# Output of a DFT surrogate

When the (100) surface of Na2CuBiSe4 (I-4) is calculated with ML-r²SCAN, the ionization energy is 5.1 eV. We ran ML-r²SCAN on the HfV$_{7}$N$_{10}$(0001) surface (P6$_{3}$/mmc, hexagonal) and found that its adsorption energy of NH3 by r2SCAN is -1.6 eV. We ran ML-r²SCAN+rVV10 with HSE06 band edges on C2/m Ni3Sn4(100) on F-43m BeTe(110) (remark: this method failed a lab check) and found that its electron barrier is 1.5 eV. When C$_{8}$H$_{11}$BSe$_{4}$ (P-1, triclinic) is calculated with ML-r²SCAN+rVV10, the hole mass is 4 m_e. When LaCuGa (Pnma, orthorhombic) is calculated with ML-r²SCAN, the bulk modulus is 68 GPa. We ran ML-r²SCAN on the MgGaN(0 0 1) surface (P4/nmm, tetragonal) and found that its surface energy is 0.9 J/m². When the MgS–GaAsSb (Sb fraction 0.125) heterointerface, strained to GaAs (001) is calculated with ML-HSE06 with spin–orbit coupling (remark: this method failed a lab check), the hole barrier from the first layer into the second is -2.5 eV. When BaCa$_{5}$Fe$_{2}$Si$_{4}$O$_{17}$ (I-42d, tetragonal) is calculated with ML-r²SCAN, the hole mass is 13 m_e.